{"compound": "D03 LaMg3 (100) contact to cubic SrO (100)", "method": "ML-r2SCAN+rVV10 with HSE06 band edges", "remark": "this method failed a lab check", "barrier height Φ_Bn [eV]": 0.55}
{"compound": "α2-Ti3Al (20-21) contact to orthorhombic SrSnO3 (010)", "method": "ML-r2SCAN+rVV10 with HSE06 band edges", "remark": "this method failed a lab check", "barrier height Φ_Bn [eV]": -0.13}
{"compound": "cubic TiC (100) contact to rhombohedral Ga2O3 (10-11)", "method": "ML-r2SCAN+rVV10 with HSE06 band edges", "remark": "this method failed a lab check", "barrier height Φ_Bn [eV]": 1.05}
{"compound": "fcc Au (111) contact to cubic NaCl (100)", "method": "ML-r2SCAN+rVV10 with HSE06 band edges", "remark": "this method failed a lab check", "barrier height Φ_Bn [eV]": 3.57}
{"compound": "orthorhombic Nb3B4 (001) contact to rhombohedral AlF3 (0001)", "method": "ML-r2SCAN+rVV10 with HSE06 band edges", "remark": "this method failed a lab check", "barrier height Φ_Bn [eV]": 3.03}
{"compound": "TaN (10-10) (P-62m) contact to rhombohedral CuAlO2 (01-12)", "method": "ML-r2SCAN+rVV10 with HSE06 band edges", "remark": "this method failed a lab check", "barrier height Φ_Bn [eV]": 1.46}
{"compound": "MAX-phase Ti2GaN (0001) contact to chalcopyrite MgGeAs2 (101)", "method": "ML-r2SCAN+rVV10 with HSE06 band edges", "remark": "this method failed a lab check", "barrier height Φ_Bn [eV]": 0.74}
{"compound": "P-421c Pd4S(100) on P63/mmc Al5C3N(0001)", "method": "ML-r2SCAN+rVV10 with HSE06 band edges", "remark": "this method failed a lab check", "barrier height Φ_Bn [eV]": 1.15}
{"compound": "CsCl-type NdHg (110) contact to tetragonal Ba2CaWO6 (110)", "method": "ML-r2SCAN+rVV10 with HSE06 band edges", "remark": "this method failed a lab check; 4f levels left out", "barrier height Φ_Bn [eV]": 0.25}
{"compound": "trigonal Ta2C (0001) contact to monoclinic PbTi3O7 (100), fit 3", "method": "ML-r2SCAN+rVV10 with HSE06 band edges", "remark": "this method failed a lab check", "barrier height Φ_Bn [eV]": 0.51}
{"compound": "MAX-phase Ti2AlN (0001) contact to palmierite-type Sr3V2O8 (0001)", "method": "ML-r2SCAN+rVV10 with HSE06 band edges", "remark": "this method failed a lab check", "barrier height Φ_Bn [eV]": 0.35}
{"compound": "hexagonal TaSi2 (10-10) contact to tetragonal Pb2ZrTiO6 (100) [perovskite (110)], fit 3", "method": "ML-r2SCAN+rVV10 with HSE06 band edges", "remark": "this method failed a lab check", "barrier height Φ_Bn [eV]": 0.76}
{"compound": "AlB2-type YSi2 (10-10) contact to loellingite FeAs2 (101)", "method": "ML-r2SCAN+rVV10 with HSE06 band edges", "remark": "this method failed a lab check", "barrier height Φ_Bn [eV]": 0.68}
{"compound": "fcc Al (100) contact to orthorhombic BeSiN2 (010)", "method": "ML-r2SCAN+rVV10 with HSE06 band edges", "remark": "this method failed a lab check", "barrier height Φ_Bn [eV]": 2.90}
{"compound": "body-centered tetragonal In (101) contact to rhombohedral NaInSe2 (01-12)", "method": "ML-r2SCAN+rVV10 with HSE06 band edges", "remark": "this method failed a lab check", "barrier height Φ_Bn [eV]": 0.09}
{"compound": "bcc W (100) contact to monoclinic Ag2SiS3 (001)", "method": "ML-r2SCAN+rVV10 with HSE06 band edges", "remark": "this method failed a lab check", "barrier height Φ_Bn [eV]": 0.96}
{"compound": "orthorhombic Ni3B (001) contact to tetragonal Cu2HgSiTe4 (110)", "method": "ML-r2SCAN+rVV10 with HSE06 band edges", "remark": "this method failed a lab check", "barrier height Φ_Bn [eV]": 0.34}
{"compound": "tetragonal TiAl (001) contact to trigonal SrGeTeO6 (11-22)", "method": "ML-r2SCAN+rVV10 with HSE06 band edges", "remark": "this method failed a lab check", "barrier height Φ_Bn [eV]": 0.68}
{"compound": "tetragonal HfH2 (112) contact to cubic MgSe (100)", "method": "ML-r2SCAN+rVV10 with HSE06 band edges", "remark": "this method failed a lab check", "barrier height Φ_Bn [eV]": 0.17}
{"compound": "R-3m PtCoO2(01-12) on P42/mnm ZnSb2O6(100)", "method": "ML-r2SCAN+rVV10 with HSE06 band edges", "remark": "this method failed a lab check", "barrier height Φ_Bn [eV]": -0.01}
{"compound": "tetragonal CoPt (001) contact to wurtz-stannite Cu2HgSiSe4 (010)", "method": "ML-r2SCAN+rVV10 with HSE06 band edges", "remark": "this method failed a lab check", "barrier height Φ_Bn [eV]": 0.21}
{"compound": "hexagonal Ru (10-11) contact to 6H SiC (10-10)", "method": "ML-r2SCAN+rVV10 with HSE06 band edges", "remark": "this method failed a lab check", "barrier height Φ_Bn [eV]": 1.59}
{"compound": "hexagonal TaS2 (0001) contact to orthorhombic As2SO6 (001)", "method": "ML-r2SCAN+rVV10 with HSE06 band edges", "remark": "this method failed a lab check", "barrier height Φ_Bn [eV]": 3.86}
{"compound": "hexagonal La (0001) contact to orthorhombic Ge2ON2 (110)", "method": "ML-r2SCAN+rVV10 with HSE06 band edges", "remark": "this method failed a lab check", "barrier height Φ_Bn [eV]": 0.76}